Estimates, from a fitted model

As discussed, the ML-estimated melting point of Ni2 Ti1 is 1425 K.